tetragonal CuMg2InTe4 [I-4, No. 82], (100) facet; ML-r²SCAN+rVV10; valence band maximum below the vacuum level 5.20 eV